Al1 La1 N4 Sc2 [Cmcm]; ML-r2SCAN+rVV10; effective mass of holes: 1.0 m_0
ErHf3N4 [P21/m], (013) surface; ML-r2SCAN; workfunction: 1.9 eV
PtSn2 on GaSb (110); ML-r2SCAN with HSE06 band edges (remark: this method failed a lab check); n-SBH: 0.4 eV
Cd1 Ga2 O6 Sn1 [R3]; ML-r2SCAN; electron effective mass m*: 0.22 m_0
Ce1 H1 Ni1 O5 Si1 [P212121]; ML-r2SCAN+U and HSE06; ε_inf: 3.5
Ti2In5 on GaSb(001); ML-r2SCAN; interface energy per unit area: 0.7 J/m^2
DyAsO4 (dysprosium arsenate) [Cmcm], As_{Dy} defect, optimal growth conditions for forming the defect; ML-r2SCAN with HSE06 band edges (remark: further charges may be stable); defect formation enthalpy with the Fermi energy at midgap: 1.2 eV
S8 Sn3 Te1 [R-3m], temperature: 300; ML-r2SCAN; mean κ_lat at 300 K with no phonon–isotope scattering (r2SCAN phonon BTE): 5 W/mK